Output of a DFT surrogate for real and hypothetical materials.

Within ML-r2SCAN, orthorhombic ScZrSe [No. 63] is found to have an ωp of 3.1 eV.
Ir(111) on NbN(001) (rock salt structure) was studied in ML-r²SCAN+rVV10 (remark: this method failed a lab check), where its separation work equals 3.6 J/m^2.
The (10-11) surface of rhombohedral La6OsO12 [No. 148] was studied in ML-r2SCAN, where its VBM depth below vacuum equals 4.1 eV.
a-(HfO2)0.4(ZrO2)0.31(BaO)0.29 was studied in ML-r²SCAN with HSE06's shift (remark: a learned potential made the glass; this method failed a lab check), where its predicted optical band gap (Tauc) equals 5.3 eV.
Within ML-r²SCAN+rVV10 with HSE06 band edges, hexagonal MoS2(0001) with a WSi2(110) overlayer (remark: this method failed a lab check) is found to have a Schottky barrier height for electrons of 0.5 eV.
a SrCN2(11-20)/OsAl2(101) junction was studied in ML-r²SCAN+rVV10 with HSE06 band edges, where its ΔEv (SrCN2 relative to OsAl2) equals -3.0 eV.
Within ML-HSEsol, Mo2Th3C6 [R-3c] is found to have a predicted energy gap of 0.0 eV.
the AlAs/AlGaP (12.5% Al) interface on a (001) Si0.9375Ge0.0625 substrate was studied in ML-HSE06 with spin–orbit coupling (remark: this method failed a lab check), where its ΔEc (Al0.125Ga0.875P relative to AlAs) equals 0.2 eV.
Within ML-r²SCAN+rVV10, tetragonal BaLaSb [No. 129] is found to have a shear modulus μ of 17 GPa.
Within ML-r2SCAN, triclinic C8H8N2O [No. 2] (remark: without LO-TO splitting) is found to have a top zone-centre optical mode of 3276 1/cm.
the Sr0.5Ca0.5TiO3/SrHf0.75Sn0.25O3 interface on a (001) SrHfO3 substrate was studied in an ML model of a dielectric-dependent hybrid with spin–orbit coupling (remark: this method failed a lab check), where its ΔEc (SrHf0.75Sn0.25O3 relative to Sr0.5Ca0.5TiO3) equals 2.4 eV.
Within ML-r²SCAN, quasi-harmonic to first order, hexagonal SrIn7Po3 [No. 194] is found to have a mean linear thermal expansion coefficient at 300 K from r2SCAN of 21 10⁻⁶/K.